Learned estimates of DFT results for known or invented materials (not calculations)

ML-DFT (r2SCAN) run on Hf3Mg2ZrAl3Zn9 (I4/mmm) finished: interband ε2 (5 eV) = 9.0
ML-r²SCAN+rVV10 run on Ca8NiCu2 (C2/m) finished: interband ε2 (5 eV) = 2.39